Estimated by a model fitted to DFT

{"compound": "rutile SnO2", "system": "defect pair of S substituting for O and Zn substituting for Sn", "method": "ML-predicted HSE06 hybrid DFT", "binding energy (S_O²⁺ + Zn_Sn⁰ -> (S_O–Zn_Sn)²⁺, isolated defects minus complex) [eV]": 3.95}
{"compound": "β-Ga2O3", "space_group": "C2/m", "system": "C on O's site next to interstitial Na", "method": "surrogate HSE06 hybrid DFT", "remark": "shallow levels aren't counted", "charge-state transition level (5+/3+) referenced to the VBM [eV]": 1.85}